Estimates for ideal, clean interfaces

compound  functional  remark  W_sep [J/m2]
film of strontium (001) on nickel germanide (011) (MnP structure)  estimated r²SCAN+rVV10  this method has passed no lab check, and failed one on pairs that react  2.05
Fm-3m Ca(111) on Pna21 BiInO3(100)  estimated r²SCAN+rVV10  this method failed a lab check: work of separation  2.84
tetragonal copper zinc germanium selenide (001) covered by tetragonal PaAs2 (001)  estimated r²SCAN+rVV10  this method failed a lab check: work of separation  1.18
tetragonal copper aluminum disulfide (103) covered by fcc gold (111)  estimated r²SCAN+rVV10  this method failed a lab check: work of separation  1.1
Pnma CuSbS2(001) on P-3m1 MgI2(0001)  estimated r²SCAN+rVV10  -  0.23
scheelite-type CaZnF4 (001) covered by tetragonal titanium trialuminide (001)  estimated r²SCAN+rVV10  this method failed a lab check: work of separation  1.21
hcp osmium (10-11) covered by tetragonal Hf3Ge2 (100)  estimated r²SCAN+rVV10  -  4.78
orthorhombic barium bromide (101) covered by fcc platinum (111)  estimated r²SCAN+rVV10  this method failed a lab check: work of separation  0.64